GaTeI (Pbca) was studied in an ML model of a calculation of effective masses (r²SCAN on HSE06+D3's structure, without spin-orbit coupling), where its direction-averaged hole mass equals 1.1 m_e. NbLaBa2O6 (I4/m) was studied in ML-r2SCAN, where its mh* equals 3.0 m_e. CaCeMnH6 (F-43m) was studied in ML-r2SCAN, where its mh* equals 24 m_e. Within ML-r2SCAN, GaAlGeO5 (I4mm) is found to have a mh* of 2.0 m_e. Within ML-r²SCAN+rVV10, MgYLiTe3 (P6322) is found to have a mh* of 0.6 m_e. Rb3(AsF6)F2 (C222) was studied in ML-r²SCAN+rVV10, where its mh* equals 10 m_e. Within ML-r²SCAN+rVV10, Cu2RbI3 (Cmcm) is found to have a mh* of 2.8 m_e. BiSnCuP3O12 (P2/m) was studied in ML-r2SCAN, where its mh* equals 8 m_e. Fe3Zn2V2Ca3BaO21 (P-1) was studied in ML-r²SCAN+U, where its mh* equals 12 m_e. Fr8Se3SBr16F8 (P21/c) was studied in ML-r²SCAN+rVV10, where its mh* equals 5 m_e. Within ML-r2SCAN, NpBa2NaO6 (P21/c) is found to have a mh* of 4 m_e. Within ML-r²SCAN+rVV10, GaAlTiF10 (Pnma) is found to have a mh* of 12 m_e. Within ML-HSE06 with spin-orbit coupling where it matters, averaged at 300 K, Mg2SnS4 (P2/m) is found to have a direction-averaged hole mass from HSE06 of 0.9 m_e. PbCaF4 (I41/amd) was studied in ML-r²SCAN+rVV10, averaged at 300 K, where its direction-averaged hole mass equals 2.4 m_e. Within ML-r²SCAN+rVV10, C18H17FAg2O (P-1) is found to have a mh* of 6 m_e. Within ML-r²SCAN+rVV10, Ca4B2H10C7N8 (P-1) is found to have a mh* of 4 m_e.